Estimates from a network trained on simulations for known or invented materials:

crystal & symmetry & theory & result \\
\hline
MgFr$_{2}$GeO$_{4}$ & I$\bar{4}$ & ML-PBE0 & electronic part of the relative permittivity (ε$_{el}$) 2.97 \\
Y2Be2FeSi2S10 & P21/c & ML-r2SCAN+U and HSE06 & electronic part of the relative permittivity (ε$_{el}$) 5.69 \\
Cr$_{3}$TlMn$_{2}$O$_{8}$ & C2/m & ML-r2SCAN+U and HSE06 & electronic part of the relative permittivity (ε$_{el}$) 5.05 \\
Mg35Cu6Te8S30 & C2221 & ML-HSE06 & electronic part of the relative permittivity (ε$_{el}$) 4.53 \\
Mg11ZnSe12 & P21/m & ML-r²SCAN & high-frequency dielectric constant ε$_{∞}$ (r2SCAN) 5.88 \\
orthorhombic perovskite lanthanum orthochromite & - & ML-r²SCAN & high-frequency dielectric constant ε$_{∞}$ (r2SCAN) 5.47 \\
Be$_{7}$MgSe$_{8}$ & P$\bar{4}$2$_{1}$m & ML-r²SCAN & electronic part of the relative permittivity (ε$_{el}$) 5.40 \\
Hf$_{2}$Nd$_{2}$SiGeO$_{11}$ & Cc & ML-r²SCAN & electronic part of the relative permittivity (ε$_{el}$) 3.90 \\
Ga$_{2}$InN$_{3}$ & Cc & ML-r²SCAN & high-frequency dielectric constant ε$_{∞}$ (r2SCAN) 6.42 \\
SrCa2In4GeB4O17 & Cmm2 & ML-r²SCAN & high-frequency dielectric constant ε$_{∞}$ (r2SCAN) 3.50 \\
HgB$_{2}$Se$_{4}$ & Pna2$_{1}$ & ML-r²SCAN & high-frequency dielectric constant ε$_{∞}$ (r2SCAN) 7.97 \\
GeSe$_{2}$O$_{6}$ & P2$_{1}$/c & ML-HSE06 & electronic part of the relative permittivity (ε$_{el}$) 3.22 \\
Sr2TiSi2RuO11 & P21/c & ML-HSE06, on the structure from r2SCAN & electronic part of the relative permittivity (ε$_{el}$) 4.27 \\
Mg$_{2}$BeN$_{2}$ & P$\bar{3}$m1 & ML-HSE06, on the structure from r2SCAN & HSE06 electronic dielectric constant 4.37 \\
Sn4TeO3 & Pm & ML-r2SCAN and r2SCAN+rVV10 & electronic part of the relative permittivity (ε$_{el}$) 10.4 \\
Zn$_{2}$CaTe$_{3}$ & Cc & ML-r²SCAN & high-frequency dielectric constant ε$_{∞}$ (r2SCAN) 6.30 \\
C$_{6}$H$_{6}$N$_{2}$O$_{5}$ & P$\bar{1}$ & ML-HSE06, on the structure from r2SCAN+U+rVV10 & electronic part of the relative permittivity (ε$_{el}$) 2.89 \\
Cs$_{2}$SiSb$_{2}$ & P2$_{1}$ & ML-r2SCAN and r2SCAN+rVV10 & electronic part of the relative permittivity (ε$_{el}$) 6.16 \\
YLa$_{4}$As$_{5}$ & I4 & ML-r²SCAN & electronic part of the relative permittivity (ε$_{el}$) 15.6 \\
MoSiO$_{5}$ & P2$_{1}$/c & ML-HSE06 & electronic part of the relative permittivity (ε$_{el}$) 3.70 \\
Sr$_{6}$PoSe$_{5}$ & C2/m & ML-HSE06 & electronic part of the relative permittivity (ε$_{el}$) 4.95 \\
Sr$_{2}$C(OH)$_{6}$ & P2$_{1}$/c & ML-HSE06, on the structure from r2SCAN+U & electronic part of the relative permittivity (ε$_{el}$) 2.54 \\
AlScSb$_{2}$ & I$\bar{4}$2d & ML-r²SCAN & high-frequency dielectric constant ε$_{∞}$ (r2SCAN) 10.6 \\
K2PrCl5 & R-3 & ML-r2SCAN+rVV10 and PBEsol+U & electronic part of the relative permittivity (ε$_{el}$) 2.83 \\
FeAsO$_{4}$ & P3$_{1}$21 & ML-HSE06 & electronic part of the relative permittivity (ε$_{el}$) 3.03 \\
SnTiSr$_{2}$O$_{6}$ & Fm$\bar{3}$m & ML-HSE06 & electronic part of the relative permittivity (ε$_{el}$) 4.22 \\
Bi3SrO7 & Ama2 & ML-HSE06 & electronic part of the relative permittivity (ε$_{el}$) 5.37 \\
Al$_{4}$Be$_{15}$O$_{21}$ & P31m & ML-r²SCAN & electronic part of the relative permittivity (ε$_{el}$) 2.92 \\
Sc$_{2}$CaTe$_{4}$ & Pnma & ML-HSE06 & electronic part of the relative permittivity (ε$_{el}$) 9.0 \\
KAcN2H2 & R-3m & ML-r²SCAN & electronic part of the relative permittivity (ε$_{el}$) 4.16 \\
Ca18ZnTi8O36 & Fmmm & ML-r²SCAN & electronic part of the relative permittivity (ε$_{el}$) 4.56 \\
MoCa$_{3}$N$_{4}$ & Pmn2$_{1}$ & ML-r²SCAN & electronic part of the relative permittivity (ε$_{el}$) 4.93 \\